Values estimated by a neural network for known or invented materials (not calculations).

We ran ML-r²SCAN+rVV10 with HSE06 band edges on X1 oxyorthosilicate-structured La₂SiO₅(100) with a Pt₃Sn(111) overlayer and found that its Schottky barrier height for electrons is 3.40 eV.
We ran ML-r²SCAN+rVV10 with HSE06 band edges on ilmenite-structured MgTiO₃(10−14) with a Pt(111) overlayer and found that its Schottky barrier height for electrons is 1.90 eV.
When orthorhombic perovskite-structured SrHfO₃(001) with a Co(0001) overlayer is calculated with ML-r²SCAN+rVV10 with HSE06 band edges, the Schottky barrier height for electrons is 1.97 eV.
We ran ML-r²SCAN+rVV10 with HSE06 band edges on TiO₂(110) (brookite type) with a Pt₃Sn(111) overlayer and found that its Schottky barrier height for electrons is 0.61 eV.